Estimated by a model fitted to DFT

| formula | symmetry | case | theory | result |
|---|---|---|---|---|
| HfO2 | Pca21 | Ta on Hf's site next to interstitial vanadium (V, which isn't a vacancy) | surrogate HSE06 | binding energy Eb for Ta_{Hf}[-1] + vanadiumᵢ[-1] → (Ta_{Hf}-vanadiumᵢ)[-2] (positive means attraction) 1.01 eV |
| c-Si | - | Ag on Si's site next to In on Si's site | ML-predicted HSE06 | binding energy at E_F = the conduction band's bottom 0.49 eV |
| 4H-SiC | - | extra, interstitial nickel atom beside phosphorus at a silicon site | ML-estimated HSE06 | binding energy (positive if they attract) (P_Si(+1) + Ni_i(+1) → P_Si–Ni_i(+2)) -0.51 eV |
| α-Al2O3 | R-3c | complex of a Be_Al substitution and carbon substituting for aluminum | ML-predicted HSE06 | binding energy at E_F = mid-gap 1.01 eV |
| wurtzite AlN | - | vacant Al site and one Sn atom in place of a host Al atom side by side | estimated HSE06 | binding energy of the pair in charge state -1 1.41 eV |
| wurtzite GaN | - | Mn_Ga-Te_N complex | ML-predicted HSE06 | binding energy evaluated at the conduction band's bottom 1.02 eV |
| zinc-blende AlAs | - | Hf at a site normally held by Al adjacent to the Al-on-As substitution | ML-estimated HSE06 | binding energy for Al_As(+1) + Hf_Al(+1) → Al_As–Hf_Al(+2) 0.05 eV |
| diamond | - | Be occupying one C site immediately neighbouring Cr at an interstitial site | estimated HSE06 | stabilization energy of the pair in Be_C(0) + Cr_i(+2) → Be_C–Cr_i(+2) 4.22 eV |
| rutile TiO2 | - | Cl on O's site next to Mg on Ti's site | ML-predicted HSE06 | binding energy with pair and constituents neutral 3.22 eV |
| alpha-quartz SiO2 | P3221 | Fe in place of one Si atom paired with an extra, interstitial Cu atom | estimated HSE06 | fixed-charge binding energy (q = +1) 1.99 eV |
| bixbyite In2O3 | Ia-3 | C on O's site next to Fe on In's site | surrogate HSE06 | binding energy of the pair in charge state +5 2.22 eV |
| HfZrO4 | Pc | nearest-neighbour pair of a single N atom replacing O and the Mg-on-Zr substitution, an ordered alloy | ML-predicted HSE06 | binding energy of the pair in charge state -3 -0.61 eV |
| crystalline InGaZnO4, with Ga and Zn ordered in rows | - | Mn interstitial directly beside the Zr-on-Zn substitution | ML-estimated HSE06 | binding energy evaluated at the conduction band's bottom 0.2 eV |
| β-Si3N4 | - | As on the Si sublattice in the first coordination shell of substitutional O on the N site | estimated HSE06 | complex binding energy for total charge +2 -1.1 eV |